We used a machine-learned model to estimate what the named method would give for every value below; these are not calculations or measurements. Some random noise has been added.

The relaxed work of separation that ML-estimated r2SCAN assigns to Ta-ended tungsten carbide-type TaN(10-12) covered first with 3.9e14 P atoms per square centimetre and then with Cr(110) (remark: not checked against measurements) is about 3.98 J/m².
For Ir(001) in contact with Pd2Si(10-11) (Fe2P structure) across an interface containing 11.0 atoms of Cl per square nanometre (remark: this method has passed no lab check, and failed one on pairs that react), ML-estimated r2SCAN+rVV10 gives the impurity-modified work of separation as about 1.28 J/m².
Entry for HfN(110) (rock salt structure) coated with W(110), with Si impurities at 9.2e14 cm⁻² at the boundary (remark: this method has passed no lab check, and failed one on pairs that react): ML-estimated r2SCAN+rVV10 relaxed work of adhesion = about 3.43 J/m2.
ML-estimated r2SCAN separation energy per unit area (after relaxation, impurity kept on the side that minimizes the energy) for B-ended aluminium diboride-type ScB2(11-21) coated with Cd(0001), with 11.9 atoms/nm² of Cl at the boundary (remark: not checked against measurements): 1.15 J/m².
ML-estimated r2SCAN+rVV10 relaxed separation energy per unit area for Al(001) on TiO2(110) (rutile structure) with 1.4e15 Cr atoms per square centimetre where the two meet (remark: this method failed a lab check: a work of adhesion's change between two substrates): 2.31 J/m².
We report the ML-estimated r2SCAN work of separation (relaxed, with the impurity staying on whichever surface gives the lower energy) for Au(001) in contact with rock salt-type NaCl(110) across an interface containing O at an areal density of 3.8 nm^-2 (remark: not checked against measurements) as 0.2 J/m².
The ML-estimated r2SCAN result for the relaxed adhesion energy (work per area to split the interface, minimized over which surface keeps the impurity) of the Ir(001)/IrO2(110) (rutile structure) interface with 10.0 O atoms per square nanometre (remark: not checked against measurements) is 0.7 J/m².
When Pd(111) on HfO2(110) (polar orthorhombic hafnia structure) with 4.1 atoms of H per square nanometre where the two meet (remark: not checked against measurements) is treated with ML-estimated r2SCAN, the relaxed separation energy per unit area is about 1.1 J/m2.
The ML-estimated r2SCAN result for the separation energy per unit area (after relaxation, impurity kept on the side that minimizes the energy) of the Pt3Sn(111)-on-O-ended PdCoO2(0001) (delafossite structure) interface carrying 7.9e14 F atoms per square centimetre (remark: not checked against measurements) is 0.30 J/m2.
Within the ML-estimated r2SCAN+rVV10 approximation, the work of separation (relaxed separated slabs minus the joined interface, per unit area, with the impurity on its preferred side) for an interface holding 4.9 S atoms per square nanometre between TiAl(101) and Ti-ended Ti5Si3(10-11) (Mn5Si3 structure) (remark: this method has passed no lab check, and failed one on pairs that react) takes the value about 1.8 J/m2.
ML-estimated r2SCAN+rVV10 puts the relaxed work of separation for the W(110)-on-β-gallia-type Ga2O3(100) interface carrying B at 8.5 atoms per nm² (remark: this method failed a lab check: a work of adhesion's change between two substrates) at about 1.1 J/m2.
If you need the relaxed separation work for fluorite-type ThO2(111) coated with W(110), with H at a coverage of 2/3 ML at the boundary (remark: this method failed a lab check: a work of adhesion's change between two substrates), ML-estimated r2SCAN+rVV10 gives about 0.8 J/m2.
ML-estimated r2SCAN+rVV10 predicts the relaxed adhesion energy (work per area to split the interface, minimized over which surface keeps the impurity) for the Mo(110)/Mo-ended Mo2B(001) (CuAl2 structure) interface after the addition of an amount of O equivalent to 0.56 ML (remark: this method has passed no lab check, and failed one on pairs that react) to be about 3.42 J/m².
ML-estimated r2SCAN puts the work of separation after relaxation for RuAl(110) on ScB2(10-11) (aluminium diboride structure) with B at 1/4 monolayer coverage between them (remark: not checked against measurements) at 3.55 J/m².
The entry for a layer of Sn(100) on a substrate of β-gallia-type Al2O3(100) with H at 1.20 monolayer coverage sandwiched between them (remark: this method failed a lab check: a work of adhesion's change between two substrates) records the ML-estimated r2SCAN+rVV10 relaxed adhesion energy (work per area to split the interface, minimized over which surface keeps the impurity) as about 0.37 J/m².
The work of separation after relaxation for Ag(111) bonded to Si-ended V3Si(111) (A15 structure) with 1/3 ML of F in between (remark: not checked against measurements), according to ML-estimated r2SCAN, is about 0.6 J/m².
In the case of Ca(111) on FeB-type TiSi(210) with 13.1 Al atoms per square nanometre where the two meet (remark: this method has passed no lab check, and failed one on pairs that react), the work of separation (relaxed, with the impurity staying on whichever surface gives the lower energy) from ML-estimated r2SCAN+rVV10 is about 1.9 J/m2.
